ML-r2SCAN meta-GGA predicts that CuSeO<sub>2</sub> (space group Cc) has a conduction-band effective mass of 3.3 m₀.
ML-r2SCAN+rVV10 gives PrLuSe<sub>3</sub> (space group Cmc2<sub>1</sub>) a r2SCAN-BTE orientationally averaged lattice thermal conductivity at 300 K in the isotopically pure limit of 2.06 W/(m·K).